Estimates, from a fitted model

Columns: ML-estimated band gap energy [eV]; ML-estimated incompressibility [gigapascals]; ML-estimated dielectric constant
Co$_3$BV$_{0.1}$P$_{0.9}$O$_7$ | 3.35 102 8.3
CsPbI1.7Cl1.3 | 2.13 15.1 20.2
Fe2SbS2I3Br2 | 1.54 16.4 9.3
Na$_8$TiAs$_4$ | 0.81 27.5 11.0
AsOBr | 3.47 15.7 12.3
Mo$_3$Pb$_2$O$_8$ | 1.36 103 25.9
Be0.05Sr2.95Ca4Sb4 | 1.02 38.1 16.6
Cs$_3$K$_6$CrCu$_7$S$_{15}$ | 1.17 25.0 8.4
SrReH$_9$ | 3.73 26.5 8.5
SnAu$_2$O$_3$F$_2$ | 1.77 88 11.1
Zn$_3$In$_6$Si$_2$Se$_{11}$S$_5$ | 2.34 37.5 10.7
B$_4$Br | 3.05 90 7.7
La$_2$ZnO$_4$ | 4.18 116 26.4
EuMnIn$_2$Ga$_2$Se$_8$ | 2.06 37.3 11.8
La$_3$Si$_2$O$_8$F | 6.68 124 13.2
CsAlTe2 | 2.76 13.0 7.6